ML-r2SCAN+rVV10 gives Li2CrO4 (Fd-3m) a mean κ_lat at 300 K with no phonon–isotope scattering (r2SCAN phonon BTE) of 4 W/(m K).

ML-r2SCAN gives InS₅TaTl₂ (No. 9) (temperature: 300 K) an isotopically pure lattice thermal conductivity of 0.5 W/(m K).

ML-r2SCAN predicts that cerium(IV) orthosilicate (No. 141) has a mean κ_lat at 300 K with no phonon–isotope scattering (r2SCAN phonon BTE) of 12 W/(m K).

ML-r2SCAN predicts that S₆Sc₃Y (No. 11) (temperature: 300 K) has an isotopically pure lattice thermal conductivity of 3 W/(m K).

ML-r2SCAN gives Mg₁₆O₃₂SnTi₇ (No. 5) (temperature: 300 K) an isotopically pure lattice thermal conductivity of 9 W/(m K).

ML-r2SCAN predicts that indium orthoarsenate (No. 141) (temperature: 300) has a mean κ_lat at 300 K with no phonon–isotope scattering (r2SCAN phonon BTE) of 8 W/(m K).

ML-r2SCAN predicts that MoNa₂Nb₂S₆ (No. 155) has a mean κ_lat at 300 K with no phonon–isotope scattering (r2SCAN phonon BTE) of 9 W/(m K).

ML-r2SCAN+rVV10 predicts that Pd₃PtS₁₆Sn₄ (No. 164) (temperature: 300 K) has an isotopically pure lattice thermal conductivity of 18 W/(m K).

ML-r2SCAN predicts that S₅SeY₄ (No. 12) has a mean κ_lat at 300 K with no phonon–isotope scattering (r2SCAN phonon BTE) of 4 W/(m K).

ML-r2SCAN+rVV10 predicts that CaK₃P₃ (No. 194) has a mean κ_lat at 300 K with no phonon–isotope scattering (r2SCAN phonon BTE) of 1.3 W/(m K).

ML-r2SCAN predicts that AgGeSbSe₃ (No. 9) (temperature: 300 K) has an isotopically pure lattice thermal conductivity of 0.6 W/(m K).

ML-r2SCAN+rVV10 predicts that Ac₂K₃LaTe₆ (No. 12) (temperature: 300 K) has an isotopically pure lattice thermal conductivity of 1.9 W/(m K).

ML-r2SCAN predicts that Mg₂NbNi₃Sb₃ (No. 9) (temperature: 300) has a mean κ_lat at 300 K with no phonon–isotope scattering (r2SCAN phonon BTE) of 7 W/(m K).

ML-r2SCAN gives Ca₆Ge₂O (No. 225) (temperature: 300) a mean κ_lat at 300 K with no phonon–isotope scattering (r2SCAN phonon BTE) of 4 W/(m K).

ML-r2SCAN predicts that CrGeMoO₄ (No. 12) (temperature: 300 K) has an isotopically pure lattice thermal conductivity of 15 W/(m K).

ML-r2SCAN predicts that Cu₅Nb₂O₁₀ (No. 2) (temperature: 300 K) has an isotopically pure lattice thermal conductivity of 2.7 W/(m K).